A fitted model's guesses:

1. TiFePoBi (P6_3/mmc, No. 194): ML-HSE06 predicted band gap Eg 0.00 eV
2. a-Ge0.18Si0.4Te0.42: ML-r2SCAN with HSE06's shift (remark: a learned potential made the glass; this method failed a lab check) predicted Eg (Tauc) 0.80 eV
3. Y2CuAs2 (P6_3/mmc, No. 194): ML-r2SCAN unscreened plasma frequency 3.01 eV
4. Pm-3m NdCd(110) on I41/a NbO2(101): ML-r2SCAN+rVV10 (remark: this method failed a lab check) ideal work of separation 2.06 J/m^2
5. Pa2Pt3Pb4Se5S3 (P2_1/c, No. 14): ML-r2SCAN bulk modulus B 67 GPa
6. Ba2RaSc2O6 (I4/mmm, No. 139), evaluated at temperature T = 300 K: ML-r2SCAN phonon thermal conductivity of the isotopically pure crystal 3.8 W/(m K)
7. NaMgSbO3(011) surface (C2/c, No. 15): ML-r2SCAN+rVV10 ionization potential (IP) 4.95 eV
8. Sr5Sc2In8IrO21 (P1): ML-r2SCAN predicted band gap Eg 0.72 eV
9. P2O5 (C2/c, No. 15): ML-r2SCAN average linear thermal expansion coefficient at 300 K 5.6 ×10⁻⁶ K⁻¹
10. ErH2–Si (110) interface: ML-r2SCAN specific interface energy γi 0.66 J/m^2
11. Rh (111)/SnO (001) (litharge type) stack: ML-r2SCAN+rVV10 with HSE06 band edges n-type SBH -0.06 eV
12. interface of Pb0.5Sr0.5TiO3 with AgTaO3, (001) orientation, at the in-plane lattice constant of CaTiO3: an ML model of a dielectric-dependent hybrid + spin-orbit coupling (remark: this method failed a lab check) conduction band discontinuity ΔEc (positive if higher in AgTaO3) 0.13 eV
13. antifluorite Rh2P (110)/cubic ScB12 (110) interface: ML-r2SCAN+rVV10 (remark: this method failed a lab check) ideal work of separation 3.71 J/m^2
14. SrPd2SbSe4 (I222): ML-r2SCAN+rVV10 E_form -0.76 eV per atom
15. LaAlSe3 (Ama2, No. 40): ML-r2SCAN+rVV10 effective mass of holes 0.93 m_e
16. BaAlSbS4 (P2_1/m, No. 11): ML-r2SCAN+rVV10 rigidity modulus 11.6 GPa
17. In12CoH14N4O6 (P-1, No. 2): ML-r2SCAN+rVV10 electron band mass 0.266 m_e
18. Hf3Zr7N14O56 (Pmn21): ML-r2SCAN directionally averaged lattice thermal conductivity κl at 300 K for a monoisotopic composition (Peierls–Boltzmann equation, r2SCAN) 0.63 W/(m K)
19. La3PN (Pnma), (010) surface: ML-r2SCAN work function 2.53 eV
20. TiAl–Cd2SeTe (110) interface: ML-r2SCAN specific interface energy γi 0.52 J/m^2
21. CaSrZnP2(100) surface (Cmc2_1, No. 36), from the bulk band edges: ML-HSE06 ionization potential (IP) 3.94 eV
22. CaMn3Co4O12 (Im-3, No. 204), Co/Mn site exchange, charge: 0: ML-r2SCAN+U formation energy of a close antisite pair 0.79 eV
23. Sr3Ti on amorphous Al2O3 with 4.5 O/nm² between them: ML-r2SCAN (remark: a learned potential made the glass; this method failed a lab check) EWF 3.15 eV
24. Ir2VAl (P4/mmm): ML-r2SCAN bulk modulus B 264 GPa
25. C9H16O5Si2 (C2/c, No. 15): ML-r2SCAN+rVV10 electron band mass 3.0 m_e
26. Rb5SrZnAs3 (P6_3mc, No. 186): ML-r2SCAN r2SCAN-calculated ε_inf 5.92
27. a-Ge0.72Mg0.28O1.72: ML-r2SCAN (remark: a learned potential made the glass) formation energy per atom (ΔEf) -2.29 eV per atom
28. amorphous Ni53Pd47: ML-r2SCAN (remark: a learned potential made the glass; the modulus is about 15% above a fully relaxed glass's) Young's modulus E 96 GPa
29. Ce(PO4)Cl(1-10) surface (P-1, No. 2): ML-r2SCAN ionization potential (IP) 7.95 eV
30. MgTeO4 (P2/c, No. 13): ML-r2SCAN+U (remark: without LO-TO splitting) highest optical phonon frequency at Γ 797 cm-1
31. SrTeSe3 (Pnma): ML-r2SCAN+rVV10 rigidity modulus 18.0 GPa
32. MgMoO4 (C2/m, No. 12), Na interstitial: an ML model of the study of a defect (r2SCAN, against HSE06's band edges) (remark: further charges may be stable) ΔEf of the defect at midgap under optimal growth conditions for its formation 0.06 eV